These calculated values have been blurred a little, so none is exact

MgO (Fm-3m, no. 225), N incorporated on the O sublattice paired with N incorporated on the O sublattice (N_O–N_O) by approximate HSE06 -> binding energy Eb for N_O (q = -1) + N_O (q = 0) -> (N_O-N_O) (q = -1) (positive = bound) 0.39 eV
α-quartz SiO2, C incorporated on the Si sublattice paired with Li at an interstitial site (C_Si–Li_i) by approximate HSE06 (remark: C_Si–Li_i can rearrange into a lower defect) -> (0/−) CTL above the VBM 5.84 eV
beta-Ga2O3, Ca incorporated on the Ga sublattice paired with Mg incorporated on the Ga sublattice (Ca_Ga–Mg_Ga) by approximate HSE06 (remark: the host may rearrange around Ca_Ga–Mg_Ga(+1)) -> (+/0) CTL below the CBM 3.6 eV
ZnO (P63mc), Sn migration by the interstitial mechanism, wurtzite, charge +2 by approximate r2SCAN -> migration barrier in the (0 0 1) plane 1.33 eV
ordered Hf0.5Zr0.5O2 (Pc, no. 7), Ga incorporated on the Hf sublattice paired with Y incorporated on the Hf sublattice (Ga_Hf–Y_Hf), alloy in an ordered configuration by approximate HSE06 (remark: the host may rearrange around Ga_Hf–Y_Hf(0)) -> (0/−) CTL above the VBM 1.46 eV
HfSiO4 (I41/amd), P on Si's site next to a vacancy of Hf by approximate HSE06 (remark: P_Si–v_Hf can rearrange into a lower defect) -> binding energy Eb for P_Si (q = +1) + Vac_Hf (q = -2) -> (P_Si-Vac_Hf) (q = -1) (positive = bound) 1.36 eV
bixbyite In2O3 (Ia-3), N on O's site next to Zr on In's site by approximate HSE06 -> (2+/0) CTL above the VBM 2.04 eV
diamond cubic Si (Fd-3m, no. 227), C at an interstitial site (C_i) by approximate HSE06 -> (0/−) CTL above the VBM 1.5 eV
cubic BAs (F-43m), As vacancy by approximate HSE06 (remark: v_As(+1) can rearrange into a lower defect; v_As(0) can rearrange into a lower defect) -> (+/0) CTL above the VBM 0.49 eV
Y2O3 (Ia-3), N migration by the vacancy mechanism, bixbyite, on O's site, paired with a vacancy of O, charge -1 by approximate r2SCAN (remark: At the highest saddle the closed shell isn't the lowest electronic state) -> 3D migration barrier 2.21 eV
alpha-SnO, K incorporated on the Sn sublattice paired with a vacant O site (K_Sn–Vac_O) by approximate HSE06 -> binding energy Eb for neutral defects (positive = bound) 0.63 eV
InGaZnO4 (P2/m, no. 10), F incorporated on the O sublattice paired with Li incorporated on the Zn sublattice (F_O–Li_Zn), alloy in an ordered configuration by approximate HSE06 -> binding energy Eb for neutral defects (positive = bound) 3 eV
ZnS (F-43m, no. 216), Ge_i migration, zinc-blende, q=+2 by approximate r2SCAN (remark: The lowest form's or the saddle's largest moves, in the smaller cell and then in HSE06, add up to over 0.8 Å, so HSE06's value is less sure) -> 3D migration barrier 0.62 eV
hexagonal La2O3 (P-3m1), Hf on La's site next to Sr on La's site by approximate HSE06 (remark: a level of Hf_La(0) may be missing) -> binding energy Eb for Hf_La (q = 0) + Sr_La (q = -1) -> (Hf_La-Sr_La) (q = -1) (positive = bound) 0.03 eV
4H-SiC, B incorporated on the Si sublattice paired with Sc incorporated on the Si sublattice (B_Si–Sc_Si) by approximate HSE06 -> binding energy Eb for neutral defects (positive = bound) 1.12 eV
wurtzite GaN (P63mc, no. 186), In incorporated on the Ga sublattice paired with a vacant N site (In_Ga–Vac_N) by approximate HSE06 -> binding energy Eb for In_Ga (q = 0) + Vac_N (q = 0) -> (In_Ga-Vac_N) (q = 0) (positive = bound) 1.04 eV
alpha-Al2O3 (R-3c, no. 167), Zn incorporated on the Al sublattice paired with Zn incorporated on the Al sublattice (Zn_Al–Zn_Al) by approximate HSE06 -> binding energy Eb for Fermi level in the middle of the gap (positive = bound) 0.06 eV
beta-Si3N4, Ti incorporated on the Si sublattice paired with a vacant N site (Ti_Si–Vac_N) by approximate HSE06 -> (+/0) CTL above the VBM 2.02 eV
HfO2 (Pca21), N on O's site next to Ta on Hf's site by approximate HSE06 (remark: some electrons of N_O–Ta_Hf(-5) may be the host's own; N_O–Ta_Hf(-5) may not be converged; some electrons of Ta_Hf(-4) may be the host's own) -> binding energy Eb for N_O (q = -1) + Ta_Hf (q = -4) -> (N_O-Ta_Hf) (q = -5) (positive = bound) -0.44 eV
TiO2 (I41/amd, no. 141), Hf_i migration, anatase, q=+4 by approximate HSE06 -> 3D migration barrier 2.31 eV
m-ZrO2, Nb incorporated on the Zr sublattice paired with Sr incorporated on the Zr sublattice (Nb_Zr–Sr_Zr) by approximate HSE06 -> (2−/3−) CTL below the CBM 0.07 eV
2H-WSe2 (P63/mmc, no. 194), Re incorporated on the W sublattice (Re_W) by approximate HSE06 (remark: the donor level of Re_W is probably too deep) -> (+/0) CTL below the CBM 0.47 eV
AlAs (F-43m, no. 216), Ga_i migration, zinc-blende, q=+1 by approximate r2SCAN -> 3D migration barrier 0.86 eV
zinc-blende GaAs, N incorporated on the As sublattice paired with a vacant Ga site (N_As–Vac_Ga) by approximate HSE06 (remark: v_Ga can rearrange into a lower defect) -> binding energy Eb for Fermi level at the valence band maximum (positive = bound) 0.31 eV
rutile GeO2 (P42/mnm), Al on Ge's site next to Ga on Ge's site by approximate HSE06 -> (0/−) CTL above the VBM -0.1 eV
wurtzite AlN (P63mc), Be on Al's site next to Ca on Al's site by approximate HSE06 -> binding energy Eb for Be_Al (q = 0) + Ca_Al (q = 0) -> (Be_Al-Ca_Al) (q = 0) (positive = bound) 1.01 eV
ZrSiO4 (I41/amd, no. 141), Mo_i migration, zircon-type, q=+2, unpaired electrons: 2 by approximate r2SCAN -> Em along [0 0 1] 0.64 eV
Ge (Fd-3m, no. 227), Na_i migration, diamond-cubic, q=+1 by approximate HSE06 -> 3D migration barrier 0.93 eV
BN (P63/mmc, no. 194), Mg_i migration, hexagonal, q=+2 by approximate HSE06 -> migration barrier in the (0 0 1) plane 1.05 eV
CuAu-type In0.5Ga0.5As, Be incorporated on the Ga sublattice paired with Sn incorporated on the In sublattice (Be_Ga–Sn_In), alloy in an ordered configuration by approximate HSE06 (remark: Be_Ga–Sn_In(0) can rearrange into a lower defect) -> binding energy Eb for Fermi level in the middle of the gap (positive = bound) 0.03 eV
zinc-blende InP, Cd incorporated on the In sublattice paired with a vacant P site (Cd_In–Vac_P) by approximate HSE06 -> binding energy Eb for Fermi level at the conduction band minimum (positive = bound) 0.17 eV
cubic GaP, N incorporated on the P sublattice paired with Te incorporated on the P sublattice (N_P–Te_P) by approximate HSE06 -> binding energy Eb for Fermi level in the middle of the gap (positive = bound) -0.33 eV